Estimates, from a fitted model

Rb2Mg3Br8 (RT): ML-estimated band gap energy = 6.46 eV
EuICl is known to have a room-temperature ML-estimated band gap of 2.7 electron-volts.